A machine-learned model estimated all of the following values to approximate the stated functional; they are not calculations or measurements. Some random noise has been added.

Q: What is the estimated r2SCAN+rVV10 impurity-modified work of separation for the interface between Tl(0001) and molybdenum disilicide-type MoSi2(101) containing Cl at a coverage of 1.44 ML (remark: this method has passed no lab check, and failed one on pairs that react)? A: 0.9 J/m².
Here the film-substrate work of separation (including relaxation, with the impurity remaining on the surface where it is more stable) for polar orthorhombic hafnia-type ZrO2(210) coated with Mo(110), with Si at 12.1 atoms per nm² at the boundary (remark: this method failed a lab check: a work of adhesion's change between two substrates) is given by estimated r2SCAN+rVV10 as 1.40 J/m².
The estimated r2SCAN+rVV10 result for the relaxed work of adhesion of the Rh(111)/rhombohedral perovskite-type LaAlO3(10-14) interface with N at 9.1 atoms per nm² (remark: this method failed a lab check: a work of adhesion's change between two substrates) is about 0.91 J/m².
For W(110) on Mo-ended Mo2B(001) (CuAl2 structure) with Cr at a coverage of 1/3 ML trapped beneath the film (remark: not checked against measurements), we find the estimated r2SCAN work of separation to be about 4.6 J/m².
The short answer is that the estimated r2SCAN+rVV10 work of separation for Cu(001) on rutile-type SnO2(110) with S at an areal density of 14.0 nm^-2 between them (remark: this method failed a lab check: a work of adhesion's change between two substrates) is 0.7 J/m2.
The work of separation after relaxation that estimated r2SCAN assigns to Cu(001) on W5Si3-type W5Si3(101) with C at an areal density of 11.6 nm^-2 between them (remark: not checked against measurements) is 2.0 J/m².
